Properties predicted by machine learning for known or invented materials (not calculations):

When the (01-11) surface of V3GeCN (P-3m1) is calculated with ML-DFT-r2SCAN, the surface formation energy is 1.63 J/m².

When a (0001)-oriented surface of In₃Li₂SbO₈ (R3̄m, #166) is calculated with ML-r2SCAN+rVV10, the surface formation energy is 0.81 J/m².

When a (100)-oriented surface of CoSbTe₃ (Pnma, #62) is calculated with ML-r2SCAN+rVV10, the surface formation energy is 0.35 J/m².

We ran ML-DFT-r2SCAN on the (01-12) surface of In2AsN (P3) and found that its surface formation energy is 0.69 J/m².